Estimated by a model fitted to DFT

We ran ML-predicted r2SCAN+rVV10 on P63/mmc Ti2GaN(0001) on P4/nmm BiOI(001) (remark: this method failed a lab check: work of separation) and found that its work of separation W_sep is 1.02 J m⁻². We ran ML-predicted r2SCAN+rVV10 on Co(0001) on Si-ended Mo5Si3(110) (W5Si3 structure) (remark: this method has passed no lab check, and failed one on pairs that react) and found that its work of separation W_sep is 4.25 J m⁻². We ran ML-predicted r2SCAN+rVV10 on monoclinic CuAl(10-1) on cubic CoAl(110) and found that its work of separation W_sep is 3.4 J m⁻². When tetragonal CdGeAs2(100) on trigonal Te(10-10) is calculated with ML-predicted r2SCAN+rVV10, the work of separation W_sep is 0.64 J m⁻². We ran ML-predicted r2SCAN+rVV10 on cubic NdCd(100) on cubic LiCl(100) (remark: this method failed a lab check: work of separation) and found that its work of separation W_sep is 0.51 J m⁻². When a Ga(010) coating on baddeleyite-type ZrO2(−111) is calculated with ML-predicted r2SCAN+rVV10 (remark: this method failed a lab check: a work of adhesion's change between two substrates), the work of separation W_sep is 0.88 J m⁻². We ran ML-predicted r2SCAN+rVV10 on trigonal HfTe2(0001) on orthorhombic Ag3AsS4(010) (remark: this method failed a lab check: work of separation) and found that its work of separation W_sep is 0.33 J m⁻². When hexagonal NiAs(10-10) on tetragonal Fe2B(001) is calculated with ML-predicted r2SCAN+rVV10, the work of separation W_sep is 2.89 J m⁻².